- ZrO2(100) (P42/nmc)/ZnIn2Te4(100) (I-4) stack: ML-r2SCAN+rVV10 minimum interfacial distance 2.78 Å
- SiO2(101) (I-42d)/ZnS(110) (F-43m) stack: ML-r2SCAN+rVV10 minimum interfacial distance 1.86 Å
- Fm-3m Al(111) on Pm-3m K3OI(100): ML-r2SCAN+rVV10 minimum interfacial distance 1.80 Å
- Mo2C(010) (Pbcn)/ZnTe(100) (F-43m) stack, lattice match 3: ML-r2SCAN+rVV10 minimum interfacial distance 2.04 Å